Estimates, from a fitted model

# ML-estimated formation enthalpy [eV per atom]; ML-estimated maximum zone-centre phonon frequency [meV]
NaPCO | -0.83 232
P$_3$Sb$_2$Pd$_6$ (R$\bar{3}$m) | -0.49 42.5
RbNdPdO$_3$ | -2.19 73.6
ZrSi$_3$ | -0.56 51.5
Sr$_7$Ru$_3$ | 0.05 23.1
H$_2$Mn | -0.12 184
SnP2 | -0.13 48.6
Co$_2$AgO$_2$ | -0.88 71.9
BiSi | 0.04 52.5
SmOF | -4.18 57.9
Cs$_2$Hg$_2$IBr$_5$ | -1.17 24.7
GdSCl | -2.48 39.1
DyCr3P7 | -0.62 58.5
Cs6Re4S11 | -0.98 55.8
BaAl$_2$Cu | -0.28 39.3
AlRb$_3$Br$_6$ | -1.86 40.6